Surrogate-model predictions

ML-predicted r²SCAN+rVV10 predicts that α-Ga(111) deposited on cubic MgPd(100) has a work of separation of 3.01 J/m².
ML-predicted r²SCAN+rVV10 predicts that orthorhombic ScGe2(010) deposited on rhombohedral TlSbTe2(01-12) (remark: this method failed a lab check: work of separation) has a work of separation of 1.46 J/m².
ML-predicted r²SCAN+rVV10 gives cubic LaNi2(111) deposited on cubic TbHg(110) a work of separation of 2.27 J/m².
ML-predicted r²SCAN+rVV10 gives tetragonal Mo3B2(100) deposited on orthorhombic TlF3(010) (remark: this method failed a lab check: work of separation) a work of separation of 4.71 J/m².
ML-predicted r²SCAN+rVV10 gives CsCl-type ThTe(110) deposited on tetragonal BaNb4O6(001) a work of separation of 1.7 J/m².
ML-predicted r²SCAN+rVV10 predicts that RuAl(110) on HfSi2(111) (C49 structure) (remark: this method has passed no lab check, and failed one on pairs that react) has a work of separation of 4.15 J/m².
ML-predicted r²SCAN+rVV10 predicts that rutile RuO2(101) deposited on tetragonal AgAlSe2(101) (remark: this method failed a lab check: work of separation) has a work of separation of 1.19 J/m².
ML-predicted r²SCAN+rVV10 predicts that tetragonal Ta2Si(211) deposited on cubic KMnF3(111) (remark: this method failed a lab check: work of separation) has a work of separation of 1.85 J/m².
ML-predicted r²SCAN+rVV10 gives I4/mcm RbN3(001) on P4mm BaTiO3(100) a work of separation of 0.62 J/m².
ML-predicted r²SCAN+rVV10 predicts that cubic C(111) deposited on cubic LuNiSb(110) has a work of separation of 3.38 J/m².
ML-predicted r²SCAN+rVV10 predicts that Fm-3m NdSb(100) on Pm-3m Ti3AlC(110) has a work of separation of 2.31 J/m².
ML-predicted r²SCAN+rVV10 gives orthorhombic PdS2(001) deposited on tetragonal AgLaOS(001) a work of separation of 0.96 J/m².
ML-predicted r²SCAN+rVV10 predicts that α-MoB(001) deposited on tetragonal BaTe2(101) (remark: this method failed a lab check: work of separation) has a work of separation of 1.53 J/m².
ML-predicted r²SCAN+rVV10 gives orthorhombic Ag2BaSnS4(001) deposited on cubic RbCaF3(100) a work of separation of 0.39 J/m².
ML-predicted r²SCAN+rVV10 gives γ′-Cu3Al(100) deposited on hexagonal NiAs(10-10) a work of separation of 1.95 J/m².
ML-predicted r²SCAN+rVV10 predicts that P63/mmc Ta2AlC(0001) on Pm-3m LaZn(111) has a work of separation of 3.22 J/m².
ML-predicted r²SCAN+rVV10 gives hexagonal Nb5N6(0001) deposited on hexagonal Ti2GaC(0001) a work of separation of 2.22 J/m².
ML-predicted r²SCAN+rVV10 predicts that fcc Au(111) deposited on γ′-Cu3Al(021) has a work of separation of 2.77 J/m².
ML-predicted r²SCAN+rVV10 predicts that monoclinic MoO2(100) deposited on hexagonal Zr(10-10) has a work of separation of 3.69 J/m².
ML-predicted r²SCAN+rVV10 predicts that hexagonal Zr5Al3C(0001) deposited on cubic SrCl2(111) (remark: this method failed a lab check: work of separation) has a work of separation of 0.8 J/m².
ML-predicted r²SCAN+rVV10 predicts that Ni(001) on YAlO3(001) (remark: this method failed a lab check: a work of adhesion's change between two substrates) has a work of separation of 1.76 J/m².
ML-predicted r²SCAN+rVV10 gives tetragonal Nb3Si2(110) deposited on cubic BaSe(100) (remark: this method failed a lab check: work of separation) a work of separation of 1.16 J/m².
ML-predicted r²SCAN+rVV10 predicts that orthorhombic NbB(010) deposited on orthorhombic Ba2ZnBi2(010) (remark: this method failed a lab check: work of separation) has a work of separation of 1.55 J/m².
ML-predicted r²SCAN+rVV10 predicts that CoAl(110) on La2SiO5(−101) (remark: this method failed a lab check: a work of adhesion's change between two substrates) has a work of separation of 1.26 J/m².
ML-predicted r²SCAN+rVV10 gives tetragonal TaTe4(110) deposited on tetragonal CoPt(101) a work of separation of 1.43 J/m².
ML-predicted r²SCAN+rVV10 predicts that P4/mmm MnPt(101) on Cmcm MgTi2O5(110) (remark: this method failed a lab check: work of separation) has a work of separation of 1.38 J/m².
ML-predicted r²SCAN+rVV10 predicts that trigonal Ta2C(01-11) deposited on tetragonal NbPd3(101) has a work of separation of 4.01 J/m².
ML-predicted r²SCAN+rVV10 gives cubic YP(100) deposited on cubic ScPdSb(100) (remark: this method failed a lab check: work of separation) a work of separation of 1.23 J/m².
ML-predicted r²SCAN+rVV10 predicts that tetragonal Zr5Te4(110) deposited on cubic ScSe(100) has a work of separation of 0.86 J/m².
ML-predicted r²SCAN+rVV10 predicts that L12 VRh3(100) deposited on cubic TbHg(110) has a work of separation of 3.54 J/m².
ML-predicted r²SCAN+rVV10 gives antifluorite Ir2P(100) deposited on orthorhombic BaI2(100) (remark: this method failed a lab check: work of separation) a work of separation of 0.73 J/m².
ML-predicted r²SCAN+rVV10 gives L12 CuAu3(100) deposited on rhombohedral In6WO12(11-20) (remark: this method failed a lab check: work of separation) a work of separation of 1.29 J/m².